# Properties predicted by machine learning for possibly hypothetical materials

C4H2Br2O3 [No. 111] was studied in ML-r2SCAN+rVV10, where its effective mass of electrons equals 4.3 m₀.

Within ML-r²SCAN, Cu2 Na1 Nb1 S4 [No. 40] is found to have an effective mass of electrons of 2.29 m₀.

Within ML-r²SCAN, Ga4 K3 O12 Sc1 Sm2 [No. 13] is found to have an effective mass of electrons of 0.46 m₀.

Within ML-r2SCAN+rVV10, C16H8F6O6Te2 [P-1] is found to have an effective mass of electrons of 3.9 m₀.